Estimates, from a fitted model

For each compound: ML-estimated fundamental gap [eV]; ML-estimated Young's modulus [gigapascals]
Lu2MgO4 5.71 190
Ba0.94Pd0.06ClF 4.20 49
Na4P4PtCl8O10 2.51 26
CuCo(CP)4 1.99 56
BaAlClO2 6.34 80
NF3 9.68 7.2
TlTa0.1Nb0.9P2O7 3.34 62
Ba0.75GeCu0.25O3 3.17 90
CdCu2(PS3)2 2.41 51
PrPbIO2 3.17 57
CsDy2Li3Se5 2.26 55
La0.95Ca0.05OBiS2 1.02 77
CuGaSTe (No. 122) 1.80 78
Al0.8Mn0.2N 3.65 260
Sr3Bi0.7Sb0.3O0.06N0.92 0.89 90
BaSiPbO4 4.28 80